Machine-learning estimates, not calculations

film of cubic Mo3Ge(100) on tetragonal Ba2HfS4(001) / surrogate r²SCAN+rVV10 (remark: this method failed a lab check: work of separation) / ideal work of separation: 1.62 J m⁻²
Pb(001) coating on LaScO3(010) / surrogate r²SCAN+rVV10 (remark: this method failed a lab check: a work of adhesion's change between two substrates) / ideal work of separation: 0.97 J m⁻²